Machine-learning estimates, not calculations

| Formula | Functional | Interfacial work of separation [J/m2] |
|---|---|---|
| Ni3C(11-23) deposited on YbHg(110) | ML-r²SCAN+rVV10 | 2.99 |
| Pm-3m MgPd(110) on Pnma PdSi(101) | ML-r²SCAN+rVV10 | 2.41 |
| R-3m PdCoO2(0001) on I4/mmm TiH2(112) | ML-r²SCAN+rVV10 | 4.2 |
| F-43m NiMnSb(100) on R32 Ni3Se2(10-11) | ML-r²SCAN+rVV10 | 2.21 |